These calculated values have been blurred a little, so none is exact.

Going by approximate r2SCAN, the lowest total energy found for defects 4.71 Å apart minus that of the nearest pair in the 0 charge state for Be on Al's site next to Te on As's site in zinc-blende AlAs (F-43m) should be 0.21 eV.
When the N–In complex (NO–InHf) in monoclinic hafnium oxide is treated with approximate r2SCAN, the lowest total energy found for defects 4.24 Å apart minus that of the nearest pair in the -2 charge state is -0.21 eV.
The short answer is that the approximate r2SCAN lowest total energy found for defects 3.9 Å apart minus that of the nearest pair in the -1 charge state for a vacancy of O next to a vacancy of Sc in cubic Sc2O3 (Ia-3) is about 1.55 eV.
We consider the B–As complex (BC–AsC) in cubic diamond (carbon), for which the approximate r2SCAN lowest total energy found for defects 3.56 Å apart minus that of the nearest pair in the 0 charge state is about 0.25 eV.
For a system consisting of the Sc–Sc complex (ScHf–ScHf) in monoclinic hafnium oxide (P2$_{1}$/c), the approximate r2SCAN lowest total energy found for defects 4.54 Å apart minus that of the nearest pair in the -2 charge state is about -0.01 eV.
Method: approximate r2SCAN; property: lowest total energy found for defects 4.56 Å apart minus that of the nearest pair in the -3 charge state; structure: the Sr–Ga complex (SrZr–GaZr) in monoclinic zirconia; value: 0.5 eV.
Going by approximate r2SCAN, the lowest total energy found for defects 4.94 Å apart minus that of the nearest pair in the -3 charge state for the Ga–C complex (GaZr–CO) in monoclinic zirconia (P2$_{1}$/c) should be 0.4 eV.
